Estimates, from a fitted model

Columns: ML-estimated energy of formation [eV/atom]; ML-estimated bulk modulus [GPa]; ML-estimated fusion temperature [K]; ML-estimated thermal conductivity [W m⁻¹ K⁻¹]
Li17Au4, -0.26 29.6 740 56
Si2Te (Fm-3m), -0.07 38.4 1100 12.4
vanadium sulfide V2S3, -1.1 88 1500 3.06
GaNb0.3Ta2.65, -0.19 208 2200 10.9
CsLuO2, -3.0 90 2000 2.19
cobalt chloride CoCl3, -0.9 23.1 520 1.89
Sc4P2S3, -2.0 72 1900 4.19
BeSeO4, -1.5 33.9 910 10.7
Rb5CaH7, -0.34 13.8 800 1.64
HfP3, -0.78 116 1600 9.9
zirconium strontium oxide Zr7Sr2O16, -3.8 168 2500 2.59
RbC (I41/acd), 0.00 16.9 860 2.10
barium zirconium chloride Ba2ZrCl8 (Pna21), -2.6 24.6 970 0.67
potassium yttrium iodide KYI4, -1.6 11.8 870 0.64
TiMn2Cd intermetallic, -0.12 97 1400 16.7
SrF2H12O6, -1.5 29.1 530 1.35
sodium beryllium iodide Na3Be2I7, -1.1 13.5 610 0.69
ScClO2F2, -2.1 30.3 690 2.00
LiBrF6, -1.4 16.5 420 1.25
Pb2Ag intermetallic, 0.05 52 600 25.3
indium hydride InH3 (Pm-3m), 0.34 21.8 390 12.0
strontium cerium yttrium oxide SrCe0.94Y0.06O2.975, -3.5 112 2200 3.25
TlIO, -0.66 26.5 710 0.72
hafnium fluoride HfF2, -3.1 101 1500 6.8
thallium silver sulfide TlAg9S5 (R-3c), -0.14 54 990 0.229
NbNi2Ge (Fm-3m), -0.42 180 1600 10.3
lithium copper oxide LiCuO2, -1.3 70 1100 9.4
potassium scandium rhenium chloride K9ScRe3Cl24, -1.7 16.7 770 0.75
HgScO2 (R-3m), -2.5 111 1700 4.78
zirconium yttrium oxide Zr0.8Y0.2O1.893, -3.8 172 2400 2.05
Mo1.27Pt0.73 intermetallic, -0.24 284 2100 16.3
CsYbO2, -2.9 78 2000 2.46